Predictions of a model fitted to DFT for known or invented materials (not first-principles results)

1. Eu3SnO6 (Cmc2_1): ML-r2SCAN free-carrier plasma frequency 0.38 eV
2. amorphous Si0.6Zr0.4S2 on GaAs: ML-r²SCAN with hybrid band edges (remark: a learned potential made the glass; this method failed a lab check) conduction band discontinuity (barrier for electrons) 1.32 eV
3. WAgAuGa (R-3m): ML-r2SCAN formation energy from the elements 0.09 eV atom⁻¹
4. crystalline Hf3ZrN4 on amorphous HfSiO4 with 2 O/nm² between them: ML-r2SCAN (remark: a learned potential made the glass) rigid work of separation 3.03 J/m2
5. Ir (Fm-3m), dilute Rh solute: ML-r2SCAN heat of solution ΔH_sol from the pure element -0.09 eV
6. AlAs1−xPx (x = 0.375)/AlAs1−xPx (x = 0.0625) heterojunction (substrate: Ge(110)): ML-HSE06 + SOC (remark: this method failed a lab check) VBO (AlAs0.625P0.375 − AlAs0.9375P0.0625) -0.10 eV
7. Pt impurity in Al at T = 750 K: ML-r2SCAN ΔG_seg at grain boundaries -0.56 eV
8. BaPbWO6 (P312), (0001) surface, from the bulk band edges: ML-r2SCAN ionisation energy 4.89 eV
9. a-Al2O3/TiSi interface: ML-r2SCAN (remark: a learned potential made the glass; this method failed a lab check) effective work function 3.86 eV
10. Ca4As3 (Pbam): ML-r²SCAN+rVV10 m_h* 0.72 m₀
11. TiW2O8(010) (P2/c): ML-r2SCAN ionisation energy 8.89 eV
12. CuInSe2(101)/SiC(110) [F-43m] stack: ML-r²SCAN+rVV10 (remark: this method failed a lab check) work of separation W_sep 1.45 J/m2